ML-DFT (r2SCAN) predicts that ZrTiV₂In₁₀ [P6̄2m, No. 189] has a r2SCAN plasma frequency of 2.29 eV.
ML-DFT (r2SCAN) gives Ir3W on amorphous Al2O3 with 4.5 O/nm² between them (remark: a learned potential made the glass; this method failed a lab check) an effective work function of 5.51 eV.
ML-r²SCAN+rVV10 with HSE06 band edges predicts that an AgCoO₂(0001)/Ba₃V₂O₈(0001) heterostructure has a valence band offset E_v(AgCoO₂) − E_v(Ba₃V₂O₈) of 2.23 eV.
ML-HSE06+SOC predicts that GaAs0.4375Sb0.5625/In0.125Al0.375Ga0.5Sb on InP(001) (remark: this method failed a lab check) has a conduction band offset E_c(In₀.₁₂₅Al₀.₃₇₅Ga₀.₅Sb) − E_c(GaAs₀.₄₃₇₅Sb₀.₅₆₂₅) of 0.37 eV.
ML-DFT (r2SCAN) gives Chevrel-phase SmMo₆Se₈ (101̄1) a work function Φ of 4.69 eV.
ML-r²SCAN+rVV10 gives Rb2MgZr2Se6 [C2/m] a hole effective mass of 0.64 m₀.
ML-DFT (r2SCAN) predicts that KH₄B₅C₂O₈ (110) [Pma2, No. 28] has an ionization potential (IP) of 5.89 eV.
ML-r²SCAN+rVV10 gives Rb₂SnS₂O₂ [P4/ncc, No. 130] a hole effective mass of 2.65 m₀.